## Sm8SnP3Te4 in R-3m
ML-r2SCAN+rVV10 results
ωp,min: 2.92 eV